Estimates for ideal, clean interfaces

Within ML-predicted r2SCAN+rVV10, I4_1/a SrZnF4(001) on an I4/mmm Ba2HfS4(001) substrate is found to have a work of separation of 0.65 J/m². Pm-3m AuZn(100) on an Im-3m Ra(110) substrate was studied in ML-predicted r2SCAN+rVV10, where its work of separation equals 1.91 J/m². Pm-3m TiIr3(110) on an I4/mmm Ba2SnO4(001) substrate was studied in ML-predicted r2SCAN+rVV10 (remark: this method failed a lab check: work of separation), where its work of separation equals 1.09 J/m². Within ML-predicted r2SCAN+rVV10, Pm-3m FeCo(110) on a P4/nmm ZrS(001) substrate is found to have a work of separation of 1.96 J/m². Within ML-predicted r2SCAN+rVV10, Fm-3m BaF2(111) on a Pm-3m TlCl(110) substrate is found to have a work of separation of 0.39 J/m². Within ML-predicted r2SCAN+rVV10, P6_3/mmc Lu(0001) on a Pnma GaO2H(100) substrate (remark: this method failed a lab check: work of separation) is found to have a work of separation of 3.16 J/m². the Cu3Au(111)–TaB(101) interface was studied in ML-predicted r2SCAN+rVV10 (remark: this method has passed no lab check, and failed one on pairs that react), where its work of separation equals 3.47 J/m². Within ML-predicted r2SCAN+rVV10, Fm-3m SrF2(111) on an I4_1/a CaWO4(001) substrate is found to have a work of separation of 0.83 J/m². Within ML-predicted r2SCAN+rVV10, Fm-3m TiN(100) on a F-43m TiPtGe(100) substrate (remark: this method failed a lab check: work of separation) is found to have a work of separation of 1.7 J/m². Within ML-predicted r2SCAN+rVV10, P4/nmm Ta2Se(001) on a P4/nmm Ba2OTe(001) substrate (remark: this method failed a lab check: work of separation) is found to have a work of separation of 0.39 J/m². Within ML-predicted r2SCAN+rVV10, the Pt3Sn(111)–C-terminated W2C(110) interface (remark: this method has passed no lab check, and failed one on pairs that react) is found to have a work of separation of 2.9 J/m². Within ML-predicted r2SCAN+rVV10, Fm-3m Ag(111) on P-3m1 Pd3P2S8(0001) (remark: this method failed a lab check: work of separation) is found to have a work of separation of 0.34 J/m².